Compound, Space group, Method, Remark, Result
Zr₂O₃(CO₃), "R3̄, rhombohedral", ML-r²SCAN+rVV10, -, hole mass 3.17 m_e
"a-Ge–Sb–Te–Se (13 at.% Ge, 18 at.% Sb, 34 at.% Te and 35 at.% Se)", -, ML-r²SCAN+rVV10, a learned potential made the glass, formation energy -0.08 eV/atom
amorphous La0.9Sc0.1O2.06N0.23 on GaN, -, ML-r²SCAN with hybrid band edges, a learned potential made the glass; this method failed a lab check, electron barrier 1.53 eV
Ta₆AlSb(221) surface, "Pm3̄, cubic", ML-r2SCAN, -, work function 3.92 eV